Estimated by a model fitted to DFT

We ran ML-estimated r2SCAN+rVV10 on a film of YbSi2 (10-11) (P6/mmm) on YSi2 (10-11) (P6/mmm) and found that its work per unit area to separate the interface into two free surfaces is 1.76 J/m^2.
We ran ML-estimated r2SCAN+rVV10 on a film of Hf5Al3N (10-10) (P6_3/mcm) on TiH2 (101) (I4/mmm) and found that its work per unit area to separate the interface into two free surfaces is 2.51 J/m^2.
We ran ML-estimated r2SCAN+rVV10 on a film of TaAs (001) (I4_1md) on CuInSe2 (110) (I-42d) (remark: this method failed a lab check: work of separation) and found that its work per unit area to separate the interface into two free surfaces is 2.14 J/m^2.
We ran ML-estimated r2SCAN+rVV10 on P63/mmc PtSn(10-10) on Im-3m Cr(100) and found that its work per unit area to separate the interface into two free surfaces is 2.69 J/m^2.
We ran ML-estimated r2SCAN+rVV10 on a film of Si3Ge (112) (P-4m2) [diamond structure (110)] on GaN (110) (F-43m) and found that its work per unit area to separate the interface into two free surfaces is 2.57 J/m^2.
When I-42m Cu2ZnSiTe4(110) on F-43m GaSb(110) is calculated with ML-estimated r2SCAN+rVV10, the work per unit area to separate the interface into two free surfaces is 0.64 J/m^2.
We ran ML-estimated r2SCAN+rVV10 on a film of ZrGe (001) (Pnma) on CoGa (111) (Pm-3m) and found that its work per unit area to separate the interface into two free surfaces is 4.02 J/m^2.
When a film of TaNi2 (001) (I4/mmm) on RuSb2 (101) (Pnnm) is calculated with ML-estimated r2SCAN+rVV10 (remark: this method failed a lab check: work of separation), the work per unit area to separate the interface into two free surfaces is 3 J/m^2.